ML-r2SCAN with HSE06 band edges predicts that a gallium self-interstitial in orthorhombic K<sub>2</sub>LiGaAs<sub>2</sub> (space group Cmce) (remark: further charges may be stable) has a (+/0) CTL above the VBM of 1.45 eV.
ML-r2SCAN+rVV10 with HSE06 band edges predicts that monoclinic strontium metasilicate (11-1) covered by cubic tantalum(110) (remark: this method failed a lab check) has an n-type Schottky barrier height of 1.60 eV.
ML-GW (G₀W₀@r2SCAN) predicts that rhombohedral platinum(II) sulfide (space group R-3c) has a predicted electronic band gap of 1.23 eV.
an ML model of the study of adsorption in HSE06 (starting from r2SCAN+rVV10's structures) predicts that the (20-21) facet of hexagonal ScY<sub>9</sub>In<sub>4</sub> (space group P6<sub>3</sub>/mmc) has an oxygen adsorption energy calculated with the HSE06 hybrid functional of -3.84 eV.
ML-r2SCAN+rVV10 with HSE06 band edges gives the ML platinum ditelluride/ruthenium(11-20) interface (remark: this method failed a lab check) an n-type Schottky barrier height of 1.21 eV.
ML-HSE06 + SOC gives the In<sub>0.375</sub>Ga<sub>0.625</sub>As<sub>0.25</sub>Sb<sub>0.75</sub>/AlAsSb (Sb content 37.5%) heterojunction, pseudomorphic on Ge(110) (remark: this method failed a lab check) a ΔE<sub>c</sub> (AlAs<sub>0.625</sub>Sb<sub>0.375</sub> relative to In<sub>0.375</sub>Ga<sub>0.625</sub>As<sub>0.25</sub>Sb<sub>0.75</sub>) of 0.17 eV.
ML-r2SCAN+rVV10 predicts that P63/mcm Y5Ge3(10-10) on Fd-3m ZnAl2O4(111) (remark: this method failed a lab check) has an interfacial work of separation of 3.49 J m-2.
ML-r2SCAN gives tetragonal YScIrO<sub>6</sub> (space group I4/mmm) an incompressibility of 167 GPa.
ML-r2SCAN gives monoclinic Ca<sub>2</sub>(O<sub>2</sub>)F<sub>3</sub> (space group C2/m) an effective mass of holes of 14.5 m_e.
ML-r2SCAN predicts that hexagonal Ta<sub>5</sub>Ge<sub>3</sub> (space group P6<sub>3</sub>/mcm) (remark: without LO-TO splitting) has an ω<sub>max</sub>(Γ) of 293 cm⁻¹.
ML-r2SCAN+rVV10 gives tetragonal copper gallium diselenide (110) with a hexagonal BaAgSb(10-10) overlayer (remark: this method failed a lab check) an interfacial work of separation of 0.47 J m-2.
ML-r2SCAN predicts that trigonal LaCu<sub>3</sub>S<sub>3</sub> (space group P-31m) has an incompressibility of 80 GPa.